Note: every value here is a machine-learned estimate of the named method's result; none was calculated or measured. Some random noise has been added.

The ML-r2SCAN data give the segregation energy per atom (most stable interface position minus a position inside the semiconductor) for substitutional Be on the Si site at the boundary between Si(100) and a film of LaPd3 (remark: an idealized interface) as about -2.4 eV.
Based on ML-r2SCAN, the interfacial dopant segregation energy for N on a host lattice site sitting between the Pb film and the Si(110) surface (remark: an idealized interface) is estimated at -2.6 eV.
Within the ML-r2SCAN approximation, the segregation energy for Bi occupying one Ge site at the boundary between Ge(111) and a film of PdSi (remark: an idealized interface) takes the value -1.4 eV.
Within ML-r2SCAN, the solute segregation energy (energy with the dopant at its preferred interface site less that with it in the semiconductor) for a single Be atom replacing Si at the interface between CuAl and Si(100) (remark: an idealized interface) comes to -1.63 eV.
The bulk-to-interface transfer energy (dopant energy at the best interface site minus that in the semiconductor) for an extra Pd atom between lattice sites sitting between the HfSi (FeB type) film and the Ge(110) surface (remark: an idealized interface), according to ML-r2SCAN, is -2.1 eV.
We consider a single Ag interstitial located at the Ge(100)/Zr boundary (remark: an idealized interface), for which the ML-r2SCAN segregation energy (energy change on moving the dopant from inside the semiconductor to its most stable interface site) is about -2.9 eV.
Estimated segregation energy (dopant energy at the best interface site minus that inside the semiconductor) for the Sb_Si substitutional defect at the interface between a-Zr0.9Al0.1O1.95 and Si(100) (remark: an idealized interface; a learned potential made the glass) (ML-r2SCAN): -0.5 eV.
With exchange and correlation described by ML-r2SCAN, the best-site segregation energy for Be substituting for Ge at the interface between Ir2Si and Ge(100) (remark: an idealized interface) is -0.8 eV.
